Within ML-r2SCAN meta-GGA, BaNiAuGa2 (P4/nmm) is found to have a colour CIELAB (L*) of 83.

Within ML-r2SCAN meta-GGA, Ca₂(TeO₂)(TeO₃) (Pm) is found to have an electron density of states mass of 1.2 m_e.

Within ML-r2SCAN meta-GGA, AgV₃O₈ (P2₁/m) (at a temperature of 300 K) is found to have a lattice thermal conductivity in 100 nm grains of 2.0 W/(m K).

AgNiSe₄ (P2/m) was studied in ML-r2SCAN meta-GGA, where its mean sound speed equals 2.1 km/s.

LiTiPSe₅ (P1̄) was studied in ML-r2SCAN+rVV10 shifted to the HSE06 gap, where its onset of direct absorption at 10 per μm equals 2.0 eV.

Within ML-r2SCAN meta-GGA, Ag₂MnGeS₄ (Pmn2₁) is found to have a distance to the next conduction band of its spin of 0.4 eV.

Within ML-r2SCAN meta-GGA, Nd3Pd2Ca (P4/mmm) is found to have a states at the Fermi level of 0.8 per eV per atom.

Within ML-HSE06 with spin–orbit coupling, an InP/GaP heterostructure, coherently strained to (001)-oriented AlAs₀.₃₆P₀.₆₄ is found to have a predicted first layer's gap of 1.4 eV.

La4RhPtAu2 (Immm) was studied in ML-r2SCAN meta-GGA, where its elastic constant (C11) equals 95 GPa.

Ba₂Si₃O₈ (P2₁/c) was studied in ML-r2SCAN with spin–orbit coupling, where its valence spin splitting equals 0.0 meV.

Within ML-r2SCAN meta-GGA, CuIrPt₅Au₁₂ (P1̄) is found to have a cohesive energy of 4.2 eV/atom.

Ni₃(TaO₄)₂ (Cmce) was studied in ML-r2SCAN+U, where its vibrational free energy (1000 K) equals -212 meV/atom.

K₂BeSnSe₄ (I4̄) was studied in ML-r2SCAN+rVV10 shifted to the HSE06 gap, where its efficiency of an ideal solar cell 0.5 μm thick by direct absorption equals 8 %.

Within ML-r2SCAN meta-GGA, ScIr₆Cu₅ (Immm) is found to have an absorption of a small sphere in water (400 to 700 nm) of 14 μm²/μm³.

Within ML-r2SCAN meta-GGA, LaAu₃O₆ (P6₃) is found to have a strongest infrared line of 591 cm-1.

Nd6OsTe2 (P-62m) was studied in ML-r2SCAN meta-GGA (remark: 4f moments left out), where its spin polarisation of current equals 6 %.